Surrogate-model predictions for materials that may not exist (not simulated directly):

Calculations on InGaSeS2 (Cmc21) (at 300 K) with ML-r2SCAN+rVV10 yield a median phonon group velocity (heat-carrying modes) of 2.12 km/s.